ML estimates for real and hypothetical materials (not calculations):

ML-r2SCAN+rVV10 run on PbB2S4 [Cccm, orthorhombic], absolute temperature 300 K finished: lattice thermal conductivity κ_pure of isotopically pure material = 2.91 W/(m K)
ML-r2SCAN run on Nd2Te3O12 [Pba2, orthorhombic], absolute temperature 300 K finished: lattice thermal conductivity κ_pure of isotopically pure material = 2.91 W/(m K)
ML-r2SCAN+U run on Cs2GaF5 [Pnma, orthorhombic], absolute temperature 300 K finished: lattice thermal conductivity κ_pure of isotopically pure material = 0.77 W/(m K)
ML-r2SCAN run on Sr3BiCuTi3O12 [Cc, monoclinic], absolute temperature 300 K finished: lattice thermal conductivity κ_pure of isotopically pure material = 1.96 W/(m K)
ML-r2SCAN+rVV10 run on CdBe2Te3 [Cc, monoclinic] finished: direction-averaged phonon thermal conductivity of the isotopically pure crystal at 300 K from the Boltzmann transport equation with r2SCAN = 8.1 W/(m K)
ML-r2SCAN run on Ba4Sr2Cu2W2O13 [I4/m, tetragonal], absolute temperature 300 K finished: lattice thermal conductivity κ_pure of isotopically pure material = 1.34 W/(m K)
ML-r2SCAN run on NaB3H8 [I-4m2], at 300 K finished: lattice thermal conductivity κ_pure of isotopically pure material = 1.76 W/(m K)
ML-r2SCAN run on Si(CN2)2 [I4122, tetragonal] finished: direction-averaged phonon thermal conductivity of the isotopically pure crystal at 300 K from the Boltzmann transport equation with r2SCAN = 6.6 W/(m K)
ML-r2SCAN+rVV10 run on P2SeSO [P-1, triclinic], absolute temperature 300 K finished: lattice thermal conductivity κ_pure of isotopically pure material = 2.26 W/(m K)
ML-r2SCAN run on NaCa2NH2 [Pnma], at 300 K finished: lattice thermal conductivity κ_pure of isotopically pure material = 4.2 W/(m K)
ML-r2SCAN run on AgSbF6 [R-3, rhombohedral], absolute temperature 300 K finished: lattice thermal conductivity κ_pure of isotopically pure material = 0.84 W/(m K)
ML-r2SCAN run on Si5O6 [R-3c], temperature: 300 finished: direction-averaged phonon thermal conductivity of the isotopically pure crystal at 300 K from the Boltzmann transport equation with r2SCAN = 17.0 W/(m K)
ML-r2SCAN run on MgBe8P6 [P2/m, monoclinic], temperature: 300 finished: direction-averaged phonon thermal conductivity of the isotopically pure crystal at 300 K from the Boltzmann transport equation with r2SCAN = 7.6 W/(m K)
ML-r2SCAN+U run on CaAl30VO32 [P4/mmm], at 300 K finished: lattice thermal conductivity κ_pure of isotopically pure material = 25.5 W/(m K)
ML-r2SCAN run on CaBaOS [P63mc, hexagonal], absolute temperature 300 K finished: lattice thermal conductivity κ_pure of isotopically pure material = 3.7 W/(m K)
ML-r2SCAN run on Li2SiH8CN6 [P2/m, monoclinic], absolute temperature 300 K finished: lattice thermal conductivity κ_pure of isotopically pure material = 3.8 W/(m K)
ML-r2SCAN run on K2Y3In10S22 [P21/c] finished: direction-averaged phonon thermal conductivity of the isotopically pure crystal at 300 K from the Boltzmann transport equation with r2SCAN = 0.80 W/(m K)
ML-r2SCAN+rVV10 run on Bi2Te3 [R-3m], at 300 K finished: lattice thermal conductivity κ_pure of isotopically pure material = 1.73 W/(m K)
ML-r2SCAN run on RbMnF3 [I4/mcm, tetragonal], absolute temperature 300 K finished: lattice thermal conductivity κ_pure of isotopically pure material = 2.04 W/(m K)
ML-r2SCAN+rVV10 run on CdInAsS [P3m1, trigonal], temperature: 300 finished: direction-averaged phonon thermal conductivity of the isotopically pure crystal at 300 K from the Boltzmann transport equation with r2SCAN = 13.7 W/(m K)
ML-r2SCAN+rVV10 run on PbGeS2 [Pmc21, orthorhombic], absolute temperature 300 K finished: lattice thermal conductivity κ_pure of isotopically pure material = 1.90 W/(m K)
ML-r2SCAN run on YP [F-43m], temperature: 300 finished: direction-averaged phonon thermal conductivity of the isotopically pure crystal at 300 K from the Boltzmann transport equation with r2SCAN = 19.4 W/(m K)
ML-r2SCAN run on La12Zr11Ru4O50 [P-1] finished: direction-averaged phonon thermal conductivity of the isotopically pure crystal at 300 K from the Boltzmann transport equation with r2SCAN = 2.77 W/(m K)
ML-r2SCAN+rVV10 run on ordered Hg0.5Mg0.25Zn0.25S [P42/mnm, tetragonal], temperature: 300 finished: direction-averaged phonon thermal conductivity of the isotopically pure crystal at 300 K from the Boltzmann transport equation with r2SCAN = 1.09 W/(m K)